Approximate values: calculated results with some random noise added.

Based on approximate HSE06, the transition level below conduction band (+1/0) for substitutional Mg on the Hf site adjacent to substitutional Si on the Hf site (Mg_Hf–Si_Hf) in HfZrO4 (Pc, an ordered alloy) (remark: the host may rearrange around Mg_Hf–Si_Hf(+1); a lower state of Mg_Hf–Si_Hf(+1) may be missing; the host may rearrange around Mg_Hf–Si_Hf(0)) is estimated at 4.87 eV.
If approximate r²SCAN+rVV10 with HSE06 band edges is used for a CdI2/MoSSe heterobilayer (remark: this method failed a lab check: barrier for holes), the resulting hole barrier from the lower sheet into the upper is about 0.9 eV.
Note that the approximate r2SCAN segregation energy (from the interior of InP) for substitutional N on the As or P site at the In0.5Al0.5As/InP(001) heterointerface (0.72×10¹⁴ per cm²) is -0.3 eV.
[approximate HSE06] The segregation energy (from the interior of GaN) for the O-on-N substitutional defect at the interface of Al0.25Ga0.75N on (0001)-oriented GaN (2.85×10¹⁴ per cm²) is about 0.0 eV.
Density functional theory with approximate r2SCAN puts the partition energy (inside In0.5Al0.5P less inside In0.5Ga0.5P) for Sc in place of Al, Ga or In at the interface of In0.5Al0.5P on In0.5Ga0.5P(001) (1.55×10¹⁴ per cm²) at about 0.06 eV.
The approximate r²SCAN+rVV10 data give the work of separation for Pm-3m Ti3AlN(100) on Pm-3m LaAlO3(110) (remark: this method failed a lab check: work of separation) as about 2.03 J/m².
The approximate r²SCAN+rVV10 with HSE06 band edges data give the valence offset (film less substrate) for Rb2Se3(110) on top of SnSe(100) (Pnma) as about 0.1 eV.
The predicted lowest energy found relative to the nearest pair (charge +2, 5.13 Å apart) for substitutional Zr on the In site adjacent to substitutional Zr on the In site (Zr_In–Zr_In) in cubic In2O3, using approximate r2SCAN, is -0.2 eV.
The approximate HSE06 result for the binding energy (positive if they attract) (between neutral defects) of substitutional Al on the Y site adjacent to substitutional Ge on the Y site (Al_Y–Ge_Y) in C-type Y2O3 is 1.25 eV.
